Crystal & Symmetry & Functional & Volume [A^3/atom] \\
\hline
Ba$_2$AgZn$_3$ & Cm & ML-r²SCAN & 26.9 \\